Machine-learning estimates, not calculations

| Compound | Space group | Case | Theory | Remark | Result |
|---|---|---|---|---|---|
| α-aluminium oxide | R-3c, no. 167 | H in an interstitial position neighboring Y substituting for Al | ML-estimated HSE06 | shallow levels aren't counted | transition level above valence band (+1/-1) 5.42 eV |
| diamond cubic elemental silicon | - | vanadium in an interstitial position neighboring O in an interstitial position | ML-HSE06 | shallow levels aren't counted | transition level above valence band (+1/0) 1.1 eV |
| 4H-carborundum | P63mc, no. 186 | Ti substituting for Si neighboring Nb substituting for Si | ML-predicted HSE06 | shallow levels aren't counted | transition level above valence band (+1/0) 1.74 eV |
| wurtzite zinc monoxide | - | Sn diffusing interstitially, neutral | ML-HSE06 | - | migration barrier 0.94 eV |
| baddeleyite (zirconium oxide) | - | W substituting for Zr neighboring Ti substituting for Zr | ML-estimated HSE06 | shallow levels aren't counted | transition level above valence band (+2/+1) 3.04 eV |
| polar orthorhombic hafnium dioxide | Pca21, no. 29 | Te substituting for O neighboring Lu substituting for Hf | estimated HSE06 | - | binding energy (positive if they attract) (Lu_Hf(-1) + Te_O(+4) → Lu_Hf–Te_O(+3)) 1.12 eV |
| wurtzite GaN | P63mc | C on Ga's site next to interstitial Cu | ML-estimated HSE06 | - | binding energy (positive if they attract) (C_Ga(+1) + Cu_i(-1) → C_Ga–Cu_i(0)) 2.89 eV |
| ordered Hf0.5Zr0.5O2 | Pc, no. 7 | H in an interstitial position neighboring Fe substituting for Zr, ordered alloy phase | estimated HSE06 | - | binding energy (positive if they attract) (Fermi level at the host's own trapped hole's level) 0.02 eV |
| InGaAs2 | P-4m2 | Pt migration by the interstitial mechanism, ordered zinc-blende, charge +2 | ML-estimated r2SCAN | - | migration barrier 0.8 eV |